Machine-learning estimates for materials that may not exist (not first-principles results).

1. CuPd3As8 (space group R-3): ML-r2SCAN imaginary part of the interband dielectric function at 1.5 eV 32.3
2. V4Te6PtRh2Se6 (space group C2/m): ML-r2SCAN+rVV10 imaginary part of the interband dielectric function at 1.5 eV 13.8
3. La3IrAl3SnGe (space group P-6): ML-r2SCAN imaginary part of the interband dielectric function at 1.5 eV 22.8
4. YCu6Np5 (space group Fddd): ML-r2SCAN imaginary part of the interband dielectric function at 1.5 eV 27.7